Properties predicted by machine learning (not simulated directly)

Ni3BiMo2AtO12 (Pnnm), at 300 K; ML-r²SCAN+U; isotopically pure lattice thermal conductivity 2.1 W m-1 K-1
Y14Ti13.2Si8.7B1.9O51.7N10.6 glass; ML-r²SCAN with HSE06's shift (remark: a learned potential made the glass; this method failed a lab check); estimated optical band gap (Tauc) 3.8 eV
Ag3CuMg8Ga4S16(010) (Cm); ML-r²SCAN; surface energy γ 0.6 J m⁻²
HfGa3 on Cd2SeTe(001); ML-r²SCAN with HSE06 band edges (remark: this method failed a lab check); Schottky barrier height for electrons 0.0 eV
Ir(001) on top of SiC(11−20) (4H type); ML-r²SCAN+rVV10 with HSE06 band edges; Schottky barrier height for electrons 1.8 eV
Ga4VPd (C2/m), neutral Pd vacancy, Pd-rich; ML-r²SCAN; formation enthalpy 1.6 eV
Ba3Al2Ge2 (Immm), Al and Ge on each other's sites, charge: 0; ML-r²SCAN; total energy change on exchanging the positions of two nearby atoms 0.5 eV
MoSn2 (I4/mmm); ML-r²SCAN; mean linear CTE at room temperature 10 10⁻⁶/K
GaP(110)/CaH2(001) heterojunction; ML-r²SCAN+rVV10 with HSE06 band edges; valence band step from CaH2 to GaP 1.8 eV
LuTaGa16Sn8O35 (P1); ML-HSE; estimated band gap 1.9 eV
Rb2LaBiTe4 (P2/m); ML-r²SCAN+rVV10; bulk modulus 29 GPa
ZnTe0.3125Se0.6875/Al0.4375Ga0.5625As0.8125Sb0.1875 heterostructure, coherently strained to (001)-oriented GaAs; ML-HSE06+SOC (remark: this method failed a lab check); conduction band step from ZnSe0.6875Te0.3125 to Al0.4375Ga0.5625As0.8125Sb0.1875 0.2 eV
Ra4Sr2Bi12Sb6O33 (Pc); ML-r²SCAN; conduction-band effective mass 0.7 m0
ZnS(001) covered by WC; ML-r²SCAN; interfacial energy 2.4 J m⁻²
ZnO(10-10) covered by Ti2Ga3; ML-r²SCAN; interfacial energy -0.3 J m⁻²
K3AgF7 (Cm); ML-r²SCAN; conduction-band effective mass 10 m0
GaSb0.6875P0.3125/InAs heterostructure, coherently strained to (001)-oriented GaSb; ML-HSE06+SOC (remark: this method failed a lab check); conduction band step from GaP0.3125Sb0.6875 to InAs -0.7 eV
PbTi0.75Zr0.25O3/LaInO3 heterostructure, coherently strained to (001)-oriented La0.5Bi0.5Ga0.25Sc0.75O3; an ML model of a dielectric-dependent hybrid+SOC (remark: this method failed a lab check); conduction band step from PbZr0.25Ti0.75O3 to LaInO3 1.7 eV
ScTa6Sn (Pmma); ML-r²SCAN; estimated band gap 0.0 eV
zinc (Zn) (Fm-3m), neutral vacancy, Zn-rich; ML-r²SCAN; formation enthalpy 0.2 eV
Ca3O2S (Cc); ML-r²SCAN (remark: without LO-TO splitting); top zone-centre optical mode 477 cm-1
La2SiO5(010) covered by ScRh3(111); ML-r²SCAN+rVV10 with HSE06 band edges (remark: this method failed a lab check); Schottky barrier height for electrons 2.4 eV
Al0.25Ga0.75Sb/InAs0.875Sb0.125 on InP(001); ML-HSE06+SOC (remark: this method failed a lab check); valence band step from InAs0.875Sb0.125 to Al0.25Ga0.75Sb 0.4 eV
Zr2TlN (P63/mmc), (10-10) surface; ML-RPBE; N adsorption energy (RPBE) -0.9 eV
C20H26MnB4O12S2 (P-1); ML-HSE; estimated band gap 3.7 eV
zinc silicate (Zn2SiO4) (I-42d), phosphorus substituting for silicon; an ML model of the study of a defect (r²SCAN, against HSE06's band edges) (remark: further charges may be stable); mid-gap defect formation energy in the most favourable chemical-potential limit -1.0 eV
a-SiO2/a-HfO2 (oxide layer: 75% Cs + 25% Pb); ML-r²SCAN (remark: a learned potential made the glass; this method failed a lab check; the HfO2 is largely crystalline); gate threshold voltage shift -1.96 V
Ta-doped Sc2O3 glass (6 cation % Ta); ML-r²SCAN with HSE06's shift (remark: a learned potential made the glass; this method failed a lab check); estimated optical band gap (Tauc) 5.2 eV
Y3ScO6 (R-3), Zn on Sc's site; ML-r²SCAN with HSE06 band edges (remark: further charges may be stable); acceptor ionization energy (0/−1) 1.4 eV
Ga0.3125Al0.6875Sb/AlSb heterostructure, coherently strained to (001)-oriented Al0.8125Ga0.1875Sb; ML-HSE06+SOC (remark: this method failed a lab check); conduction band step from Al0.6875Ga0.3125Sb to AlSb 0.0 eV
K2CeUO6 (Fm-3m); ML-HSE; estimated band gap 3.7 eV
Tb2Sc3Al3Co8O24 (P21); ML-r²SCAN; conduction-band effective mass 2.3 m0